The numbers that follow are not calculations or measurements: all are machine-learned estimates of what the specified method would give. Some random noise has been added.

The ML-predicted HSE06 number for the pair dissociation energy (energy needed to split the neutral pair into isolated neutral defects) of Si (Fd-3m) containing one Co atom in an interstitial position and a substitutional Be atom as nearest neighbours is about 2.3 eV.
Our ML-predicted HSE06 estimate of the sequential binding energy (energy with which the preformed neutral cluster holds one further neutral interstitial) for the Na interstitial bound to a monovacancy with two As substituted in its first shell in silicon is about 2.2 eV.
Next is one Ga atom in place of a host Si atom and Sr substituting for Ge in adjacent positions in the SiGe (F-43m) lattice, where ML-predicted HSE06 puts the binding energy (energy released when two neutral defects form a neutral pair) at 0.3 eV.
With ML-predicted HSE06, the pairing energy (isolated neutral defects minus neutral pair, positive if bound) for a defect pair in SiGe (F-43m) with one As atom in place of a host Ge atom next to Ca at a site normally held by Ge is 1.3 eV.
Result for the Na_Si substitutional defect immediately neighbouring Au at an interstitial site in Si (remark: all defects neutral), ML-predicted HSE06 level, pairwise binding energy: about 3.5 eV.
For the Co_Si substitutional defect paired with interstitial Fe at nearest-neighbour distance in silicon, ML-predicted HSE06 gives the binding energy (neutral pair relative to its separate neutral parts, positive if bound) as 1.9 eV.
Result for silicon with an extra F atom between lattice sites sitting right next to one Ru atom in an interstitial position, ML-predicted HSE06 level, binding energy (cost of moving the two defects far apart, all species neutral): 0.9 eV.
The ML-predicted HSE06 pair dissociation energy (energy needed to split the neutral pair into isolated neutral defects) for one Cd atom in place of a host Si atom immediately neighbouring substitutional Al on the Ge site in SiGe (F-43m) is 0.3 eV.
Applied to the vacancy-dopant cluster Te3AlV in Si (Fd-3m), ML-predicted HSE06 gives the cluster binding energy (isolated neutral vacancy and dopants minus the neutral cluster) as about 9.3 eV.
ML-predicted HSE06 puts the interstitial-to-cluster binding energy for the H_i defect added to the dopant-decorated vacancy BV in Si (remark: all defects neutral) at 2.8 eV.
The short answer is that the ML-predicted HSE06 total binding energy for a cluster of one Zn and three Ga substituted next to a vacancy in Ge (Fd-3m) (remark: all defects neutral) is 2.48 eV.
The neutral-pair binding energy (positive when the pair is more stable than its separate neutral parts) that ML-predicted HSE06 assigns to a single Na interstitial as a nearest neighbour of one Sn atom in place of a host Si atom in SiGe is 0.1 eV.
Modelling a pair of adjacent defects in Si (Fd-3m) comprising the Sc_i defect and a single W interstitial with ML-predicted HSE06, one finds that the complex binding energy (sum of the two neutral formation energies minus that of the neutral pair) is 0.94 eV.
Within ML-predicted HSE06, the binding energy (drop in energy from two distant neutral defects to one neutral pair) for Al occupying one Ge site as a nearest neighbour of a substitutional Ta atom in germanium comes to about 0.4 eV.
The ML-predicted HSE06 prediction for the incremental binding energy (separate cluster and interstitial minus the combined complex, all neutral) of interstitial Mn added to a single SnV defect in Ge is 3.11 eV.
Within the ML-predicted HSE06 approximation, the trapping energy (energy released when the neutral cluster binds one more neutral interstitial) for a vacancy whose nearest neighbours include two P in silicon with the O interstitial attached takes the value 2.7 eV.
Entry for the nearest-neighbour pair of Br on the Ge sublattice and substitutional Cd on the Ge site in SiGe: ML-predicted HSE06 neutral-state binding energy = 1.7 eV.
